{"formula": "CsRbSe", "sg": "Cmcm", "xc": "ML-r2SCAN and r2SCAN+rVV10", "low-frequency dielectric constant": 7}